Machine-learning estimates, not calculations

Pm-3m HoTl(111) on Fm-3m NbN(100) by surrogate r²SCAN+rVV10 → ideal work of separation (W_sep) 1.85 J/m^2
P63/mcm Hf5Al3N(10-10) on C2/c ZrMo2O8(001) by surrogate r²SCAN+rVV10 (remark: this method failed a lab check: work of separation) → ideal work of separation (W_sep) 2.68 J/m^2
body-centered cubic W (100)/MnGa (001) by surrogate r²SCAN+rVV10 → ideal work of separation (W_sep) 4.9 J/m^2
LuIr2 (110)/CsAuCl3 (112) by surrogate r²SCAN+rVV10 (remark: this method failed a lab check: work of separation) → ideal work of separation (W_sep) 2.56 J/m^2
Th (111)/Os (0001) by surrogate r²SCAN+rVV10 → ideal work of separation (W_sep) 4.29 J/m^2
Ho (10-10)/Y2BiO2 (101) by surrogate r²SCAN+rVV10 → ideal work of separation (W_sep) 2.22 J/m^2
TiRu (110)/NbTe2 (20-1) by surrogate r²SCAN+rVV10 → ideal work of separation (W_sep) 2.01 J/m^2
C2/c Pd5B2(201) on R3c BiFeO3(11-20) by surrogate r²SCAN+rVV10 (remark: this method failed a lab check: work of separation) → ideal work of separation (W_sep) 1.79 J/m^2
LaCd (100)/CaTiO3 (001) by surrogate r²SCAN+rVV10 (remark: this method failed a lab check: work of separation) → ideal work of separation (W_sep) 1.73 J/m^2
P42/nmc ZrO2(101) on I41/amd GdVO4(100) by surrogate r²SCAN+rVV10 → ideal work of separation (W_sep) 1.37 J/m^2
Fm-3m Ni(100) on R-3m PdCoO2(01-12) by surrogate r²SCAN+rVV10 → ideal work of separation (W_sep) 3.08 J/m^2
VB (010)/MgSb2O6 (100) by surrogate r²SCAN+rVV10 (remark: this method failed a lab check: work of separation) → ideal work of separation (W_sep) 3.98 J/m^2
Pt (100)/GaAs (100) by surrogate r²SCAN+rVV10 (remark: this method failed a lab check: work of separation) → ideal work of separation (W_sep) 3.73 J/m^2
La2O2Te (101)/Nd2O2Se (0001) by surrogate r²SCAN+rVV10 → ideal work of separation (W_sep) 0.86 J/m^2
IrGe (001)/La4Ti3O12 (01-12) by surrogate r²SCAN+rVV10 (remark: this method failed a lab check: work of separation) → ideal work of separation (W_sep) 1.19 J/m^2
Nb2O5 (100)/MgTiO3 (01-12) by surrogate r²SCAN+rVV10 → ideal work of separation (W_sep) 2.44 J/m^2
YZn (111)/Cu3Au (111) by surrogate r²SCAN+rVV10 → ideal work of separation (W_sep) 2.88 J/m^2
Ru4Si3 (001)/AgGaS2 (110) by surrogate r²SCAN+rVV10 (remark: this method failed a lab check: work of separation) → ideal work of separation (W_sep) 1.81 J/m^2
Pm-3m CsPbBr3(100) on Pm-3m CsAu(110) by surrogate r²SCAN+rVV10 → ideal work of separation (W_sep) 0.6 J/m^2
ScPd3 (110)/Al (100) by surrogate r²SCAN+rVV10 → ideal work of separation (W_sep) 4.16 J/m^2
CuAl (001)/LiAlSi (110) by surrogate r²SCAN+rVV10 (remark: this method failed a lab check: work of separation) → ideal work of separation (W_sep) 2.12 J/m^2
ScF3 (110)/SiS2 (010) by surrogate r²SCAN+rVV10 → ideal work of separation (W_sep) 0.21 J/m^2
Zr5Te6 (11-20)/TiSi2 (001) [Cmcm] by surrogate r²SCAN+rVV10 → ideal work of separation (W_sep) 1.78 J/m^2
hexagonal Co (10-11)/ZrTe (11-20) by surrogate r²SCAN+rVV10 → ideal work of separation (W_sep) 2.52 J/m^2
P42/mnm ZnF2(110) on P212121 Ag2GeO3(001) by surrogate r²SCAN+rVV10 → ideal work of separation (W_sep) 1.17 J/m^2
ZrGe2 (021)/RuO2 (100) by surrogate r²SCAN+rVV10 → ideal work of separation (W_sep) 2.46 J/m^2
CuSe2 (101)/Co2MnAl (100) by surrogate r²SCAN+rVV10 → ideal work of separation (W_sep) 2.95 J/m^2
P6/mmm YCo5(10-10) on R-3m LaCuO2(01-12) by surrogate r²SCAN+rVV10 (remark: this method failed a lab check: work of separation) → ideal work of separation (W_sep) 1.43 J/m^2
t-ZrO2 (101)/BiPO4 (10-10) by surrogate r²SCAN+rVV10 → ideal work of separation (W_sep) 1.32 J/m^2
I-4 Ti3Ge(101) on P-3m1 Ba3MgNb2O9(0001) by surrogate r²SCAN+rVV10 (remark: this method failed a lab check: work of separation) → ideal work of separation (W_sep) 2.07 J/m^2
I4/m Nb5Te4(110) on P-3m1 HfS2(0001) by surrogate r²SCAN+rVV10 (remark: this method failed a lab check: work of separation) → ideal work of separation (W_sep) 0.31 J/m^2
I4/mcm KInTe2(110) on I4mm Pb2ZrTiO6(100) [perovskite (110)] by surrogate r²SCAN+rVV10 → ideal work of separation (W_sep) 0.7 J/m^2